Surrogate-model predictions

When Na at a site normally held by Si immediately neighbouring B substituting for Si in hafnon, HfSiO4 is calculated with ML-HSE06, the complex binding energy for total charge +1 is 1.52 eV.
When the first-neighbour pair formed by the Cu_i defect and the Cl_Te substitutional defect in zinc-blende CdTe is calculated with ML-estimated HSE06, the binding energy (positive if they attract) (Cl_Te(+1) + Cu_i(+1) → Cl_Te–Cu_i(+2)) is -0.19 eV.
We ran estimated HSE06 on a Zn atom occupying a Si site next to interstitial C in 4H-SiC (remark: shallow levels aren't counted) and found that its E_C − ε(+1/0) is 2.46 eV.
When Sc on the Zn site beside substitutional N on the O sublattice in wurtzite ZnO (P63mc) is calculated with estimated HSE06 (remark: shallow levels aren't counted), the thermodynamic +1/0 level above the valence band is 0.7 eV.
When a complex of C at an O site and a H interstitial in cubic Sc2O3 (Ia-3) is calculated with ML-HSE06 (remark: shallow levels aren't counted), the +1/-1 charge-state transition energy above the VBM is 2.97 eV.
When a nearest-neighbor pair of sodium at an aluminum site and lithium on the aluminum site in wurtzite AlN is calculated with ML-predicted HSE06 (remark: shallow levels aren't counted), the thermodynamic charge transition level (-3/-4) from the valence band is 3.34 eV.
When the first-neighbour pair formed by the Zn monovacancy and a vacancy left by a missing In atom in crystalline InGaZnO4, with Ga and Zn ordered in rows is calculated with surrogate HSE06 (remark: shallow levels aren't counted), the distance of the 0/-1 level below the conduction band is 1.81 eV.
We ran surrogate HSE06 on a complex of Mo at a Ga site and Nb at a Ga site in wurtzite GaN (P63mc) and found that its pair binding energy at total charge +5 is -2.36 eV.